Machine-learning estimates for known or invented materials (not calculations):

bcc potassium(100)/hafnium oxide (010) (Pbca) contact by ML-r2SCAN+rVV10 with HSE06 band edges (remark: this method failed a lab check) -> electron barrier 0.89 eV
α-Al(111)/cubic sodium chloride (100) contact by ML-r2SCAN+rVV10 with HSE06 band edges (remark: this method failed a lab check) -> electron barrier 2.76 eV
α-Ga(001)/monoclinic HgCdO₂(100) contact, coincidence cell 2 by ML-r2SCAN+rVV10 with HSE06 band edges (remark: this method failed a lab check) -> electron barrier -0.01 eV
Pnma Co2Si(001) on P-31m CdAs2O6(10-11) by ML-r2SCAN+rVV10 with HSE06 band edges (remark: this method failed a lab check) -> electron barrier 0.46 eV